Surrogate-model predictions (not calculations):

ML-PBE0 gives Y4O4S3 [Amm2, no. 38] an εs of 15.4.
ML-DFT-r2SCAN gives BaHg2O2Cl2 [P4/mbm, no. 127] an εs of 12.6.
ML-r2SCAN and r2SCAN+rVV10 predicts that Sr6Zn6As4P2O3 [P21/m, no. 11] has an εs of 17.1.
ML-DFT-r2SCAN gives Na2HgSiSeS3 [Cm, no. 8] an εs of 11.7.